monoclinic NaSr<sub>3</sub>MoO<sub>6</sub> [No. 15] was studied in ML-r²SCAN+U, where its predicted bandgap energy equals 1.2 eV. A neutral S-site vacancy in orthorhombic MgLuCuS<sub>3</sub> [No. 63] (S-rich conditions) was studied in ML-r2SCAN, where its defect formation enthalpy ΔH<sub>f</sub> equals 3.6 eV. A neutral N vacancy in HfTi4CuBrN5 [Cm] (N-rich) was studied in ML-r2SCAN, where its defect formation enthalpy ΔH<sub>f</sub> equals 2.8 eV. monoclinic K<sub>2</sub>SrPo<sub>2</sub>PPd<sub>2</sub> [No. 14] was studied in ML-HSE06, where its predicted bandgap energy equals 0.0 eV. hexagonal Co(10-11) on In<sub>2</sub>O<sub>3</sub>(100) was studied in ML-r²SCAN+rVV10 (remark: this method failed a lab check), where its ideal work of separation equals 2.1 J/m^2. Within ML-r²SCAN+rVV10, monolayer WSSe (Se side down) on Ti2CCl2 is found to have an unrelaxed work of adhesion of 0.3 J/m^2. LaOF(001) on Bi<sub>2</sub>TeO<sub>6</sub>(010) was studied in ML-r²SCAN+rVV10 (remark: this method failed a lab check), where its ideal work of separation equals 1.7 J/m^2. a Cd<sub>0.5</sub>Zn<sub>0.5</sub>Te/Zn<sub>0.5</sub>Hg<sub>0.5</sub>Te heterostructure, coherently strained to (001)-oriented CdSe<sub>0.1875</sub>Te<sub>0.8125</sub> was studied in ML-HSE06 + spin-orbit coupling (remark: this method failed a lab check), where its conduction-band edge of Hg<sub>0.5</sub>Zn<sub>0.5</sub>Te above that of Zn<sub>0.5</sub>Cd<sub>0.5</sub>Te equals -0.6 eV. a Ga<sub>0.625</sub>In<sub>0.375</sub>As/Al<sub>0.5625</sub>Ga<sub>0.4375</sub>As<sub>0.75</sub>P<sub>0.25</sub> heterostructure, coherently strained to (110)-oriented Ge was studied in ML-HSE06 + spin-orbit coupling (remark: this method failed a lab check), where its valence-band edge of In<sub>0.375</sub>Ga<sub>0.625</sub>As above that of Al<sub>0.5625</sub>Ga<sub>0.4375</sub>As<sub>0.75</sub>P<sub>0.25</sub> equals 0.6 eV. Within ML-r2SCAN, a dilute S solute in body-centered cubic Ti is found to have a heat of solution with respect to the pure elemental solute of -1.6 eV. Within ML-r²SCAN with HSE06 band edges, HfW2 on AlP(110) (remark: this method failed a lab check) is found to have a Schottky barrier Φ<sub>n</sub> of 0.5 eV. triclinic NbMo<sub>2</sub>GaSi<sub>5</sub> [No. 1] was studied in ML-r2SCAN, where its G-modulus equals 147 GPa. a crystalline Ni<sub>3</sub>Ir gate on a-ZrO<sub>2</sub> was studied in ML-r2SCAN (remark: a learned potential made the glass), where its unrelaxed W<sub>sep</sub> equals 1.6 J/m^2. a-Hf-W-O-N (cation ratio Hf:W = 58:42, N/(N+O) = 0.4) was studied in ML-r²SCAN+rVV10 (remark: a learned potential made the glass), where its elastic modulus equals 129 GPa. Within ML-r²SCAN+rVV10, TiGeTe<sub>4</sub> in bilayer form (remark: this method failed a lab check) is found to have a W<sub>sep</sub> of 0.35 J/m^2. a-SiBKO<sub>x</sub> (Si:B:K = 47:29:24) was studied in ML-r²SCAN+rVV10 (remark: a learned potential made the glass), where its elastic modulus equals 34 GPa. Within ML-r²SCAN+rVV10, orthorhombic Li<sub>2</sub>ZnBr<sub>4</sub> [No. 63] is found to have an average electron effective mass of 0.4 m₀. Within ML-r²SCAN+rVV10, a (0001) slab of hexagonal Ca<sub>2</sub>AgAsSe [No. 187] is found to have a valence band maximum below the vacuum level of 4.1 eV. Within ML-r2SCAN, a (1 1 1) slab of orthorhombic NaFe<sub>2</sub>Ga<sub>4</sub> [No. 69] is found to have a workfunction of 3.6 eV. Ti migration by the vacancy mechanism in CoInTiS3 [P21/m] (charge: 2, path: the easiest) was studied in ML-HSE06 on a learned potential's paths, where its activation barrier for hopping equals 1.5 eV. Within ML-DD-RSH-CAM, interstitial Cl in hexagonal CsCdCl<sub>3</sub> [No. 194] (remark: further charges may be stable) is found to have an acceptor ionization energy (0/-) of 3.2 eV. monoclinic KNbHf<sub>4</sub>Zr<sub>4</sub>C<sub>10</sub> [No. 10] was studied in ML-r2SCAN, where its predicted bandgap energy equals 0.0 eV. Within ML-HSE06, DyOF [P21/c] (remark: 4f levels left out) is found to have a predicted bandgap energy of 6.6 eV. RbNaInBr3F2 [P2] was studied in ML-HSE06, where its predicted bandgap energy equals 4.2 eV.